Calculated results with some random noise added

Formula & Symmetry & Case & Theory & Remark & Association energy (C$_{\mathrm{O}}$[+6] + Nb$_{\mathrm{Hf}}$[+1] ⇌ (C$_{\mathrm{O}}$-Nb$_{\mathrm{Hf}}$)[+7], positive if bound) [eV] \\
\hline
monoclinic HfO2 & P21/c & C on O's site next to Nb on Hf's site & approximate HSE06 hybrid DFT & C_O–Nb_Hf(+7) may not be converged; the host may rearrange around C_O(+6); C_O(+6) may not be converged & -1.24 \\